Estimates, from a fitted model

# ML-estimated forbidden gap [eV]; ML-estimated atomic volume Ω [Å³]
DyNdO$_3$ | 5.18, 14.7
Ta0.95Te0.05SnIr [F-43m] | 1.68, 19.6
Pr0.95Sm0.05Fe4P12 | 0.21, 14.0
InHS0.02O1.98 | 3.67, 10.1
Sr$_7$Ge$_5$S$_{15}$ | 3.04, 25
CsSc$_{0.8}$Y$_{0.2}$CdSe$_3$ [Cmcm, No. 63] | 2.16, 30
AlAg$_{1.75}$Au$_{2.3}$Sb$_{3.45}$Se$_{11}$ | 0.90, 25
PBiS$_2$O$_8$ [P2$_1$/c, No. 14] | 3.94, 13.7